Estimates for ideal, clean interfaces

film of MnPt(110) [P4/mmm] on PtTe2(0001) [P-3m1] by estimated r2SCAN+rVV10 → interfacial work of separation 1.57 J m-2
film of Zn(0001) [P6_3/mmc] on BeTe(111)B [F-43m] by estimated r2SCAN+rVV10 (remark: this method failed a lab check: work of separation) → interfacial work of separation 0.6 J m-2